Rough figures, taken from calculations and perturbed at random

## wurtzite AlN (P63mc), substitutional Y on the Al site and a vacancy left by a missing N atom side by side
approximate HSE06 results
pair binding energy (Y_Al(0) + v_N(-2) → Y_Al–v_N(-2)): 1.49 eV

## m-HfO2, Ti-on-Hf substitution directly beside C on the O sublattice
approximate HSE06 results
remark: C_O–Ti_Hf(+6) may not be converged; the host may rearrange around C_O(+6); C_O(+6) may not be converged
binding energy of the complex formed via C_O(+6) + Ti_Hf(0) → C_O–Ti_Hf(+6): 1.26 eV

## wurtzite GaN (P63mc), Ca-on-Ga substitution immediately neighbouring the H interstitial
approximate HSE06 results
fixed-charge binding energy (q = 0): 1.44 eV

## 4H-SiC, one Cl atom in place of a host C atom and substitutional Ti on the Si site side by side
approximate HSE06 results
association energy for Cl_C(0) + Ti_Si(0) → Cl_C–Ti_Si(0): 1.45 eV